Values estimated by a neural network.

[ML-r2SCAN+rVV10] Cu(001) deposited on MoSi-terminated W5Si3-structured Mo5Si3(110) (remark: this method failed a lab check): reversible work per unit area to separate the interface into two free surfaces = 3.7 J/m²
[ML-r2SCAN+rVV10] Mg(0001) on LaOBr(001) (matlockite structure) (remark: this method failed a lab check): reversible work per unit area to separate the interface into two free surfaces = 0.2 J/m²
[ML-r2SCAN+rVV10] Mg(0001) deposited on CrB-structured YSi(111) (remark: this method failed a lab check): reversible work per unit area to separate the interface into two free surfaces = 1.4 J/m²
[ML-r2SCAN+rVV10] AgMg(110) on SnO2(110) (rutile structure) (remark: this method failed a lab check): reversible work per unit area to separate the interface into two free surfaces = 1.9 J/m²
[ML-r2SCAN+rVV10] Cu(001) on VB(101) (CrB structure) (remark: this method failed a lab check): reversible work per unit area to separate the interface into two free surfaces = 3.7 J/m²
[ML-r2SCAN+rVV10] K(110) deposited on orthorhombic perovskite-structured LaGaO3(120) (remark: this method failed a lab check): reversible work per unit area to separate the interface into two free surfaces = 0.8 J/m²
[ML-r2SCAN+rVV10] RuAl(110) deposited on rutile-structured OsO2(110) (remark: this method failed a lab check): reversible work per unit area to separate the interface into two free surfaces = 2.8 J/m²
[ML-r2SCAN+rVV10] Ni(111) deposited on Si-terminated W5Si3-structured Mo5Si3(110) (remark: this method failed a lab check): reversible work per unit area to separate the interface into two free surfaces = 4.0 J/m²
[ML-r2SCAN+rVV10] RuAl(110) deposited on antifluorite-structured Li2O(110) (remark: this method failed a lab check): reversible work per unit area to separate the interface into two free surfaces = 1.3 J/m²
[ML-r2SCAN+rVV10] Cu(001) deposited on aluminium diboride-structured MgB2(10−11) (remark: this method failed a lab check): reversible work per unit area to separate the interface into two free surfaces = 2.9 J/m²
[ML-r2SCAN+rVV10] Sc(0001) deposited on BaO-terminated cubic perovskite-structured BaZrO3(001) (remark: this method failed a lab check): reversible work per unit area to separate the interface into two free surfaces = 1.2 J/m²
[ML-r2SCAN+rVV10] TiAl(101) deposited on orthorhombic perovskite-structured CaTiO3(100) (remark: this method failed a lab check): reversible work per unit area to separate the interface into two free surfaces = 1.9 J/m²
[ML-r2SCAN+rVV10] CuZn(110) deposited on anti-rutile-structured Ti2N(101) (remark: this method failed a lab check): reversible work per unit area to separate the interface into two free surfaces = 2.7 J/m²
[ML-r2SCAN+rVV10] K(110) deposited on delafossite-structured PdCoO2(01−12) (remark: this method failed a lab check): reversible work per unit area to separate the interface into two free surfaces = 1.5 J/m²
[ML-r2SCAN+rVV10] Y(0001) on MoO2(010) (tugarinovite structure) (remark: this method failed a lab check): reversible work per unit area to separate the interface into two free surfaces = 3.7 J/m²
[ML-r2SCAN+rVV10] La(001) deposited on B-terminated CuAl2-structured W2B(001) (remark: this method failed a lab check): reversible work per unit area to separate the interface into two free surfaces = 3.0 J/m²
[ML-r2SCAN+rVV10] Fe(110) on BaO-ended BaSnO3(001) (cubic perovskite structure) (remark: this method failed a lab check): reversible work per unit area to separate the interface into two free surfaces = 1.0 J/m²
[ML-r2SCAN+rVV10] Ce(001) deposited on TaN(110) (rock salt type) (remark: this method failed a lab check): reversible work per unit area to separate the interface into two free surfaces = 3.7 J/m²
[ML-r2SCAN+rVV10] Hf(0001) deposited on Nb-terminated 211 MAX-structured Nb2AlC(0001) (remark: this method failed a lab check): reversible work per unit area to separate the interface into two free surfaces = 4.5 J/m²
[ML-r2SCAN+rVV10] Ni(001) deposited on BaO-terminated cubic perovskite-structured BaTiO3(001) (remark: this method failed a lab check): reversible work per unit area to separate the interface into two free surfaces = 0.9 J/m²
[ML-r2SCAN+rVV10] Fe(110) on TaN(110) (rock salt structure) (remark: this method failed a lab check): reversible work per unit area to separate the interface into two free surfaces = 4.2 J/m²
[ML-r2SCAN+rVV10] RuAl(110) deposited on Ga-terminated 211 MAX-structured Ti2GaC(0001) (remark: this method failed a lab check): reversible work per unit area to separate the interface into two free surfaces = 3.8 J/m²
[ML-r2SCAN+rVV10] La(001) on RuSi(110) (caesium chloride structure) (remark: this method failed a lab check): reversible work per unit area to separate the interface into two free surfaces = 2.9 J/m²
[ML-r2SCAN+rVV10] Mo(110) on CoO-ended PtCoO2(01−11) (delafossite structure) (remark: this method failed a lab check): reversible work per unit area to separate the interface into two free surfaces = 3.8 J/m²